# Surrogate-model predictions

hexagonal Sc4Co3Mn (P-6m2); ML-r2SCAN; estimated E_gap 0.00 eV
monoclinic LiTaN2 (P2/c), (10-1) slab; ML-r2SCAN; ionization potential 4.99 eV